formula, space group, method, lowest plasma frequency [eV]
tetragonal Cu2 Rh1 Sc1, "P4, tetragonal", ML-DFT-r2SCAN, 2.70